# Surrogate-model predictions (not simulated directly)

According to ML-r2SCAN+rVV10, PrOI (001) (P4/nmm) on InGaO₃ (112̄0) (P6₃/mmc) has a shortest distance across the interface of 3.1 Å.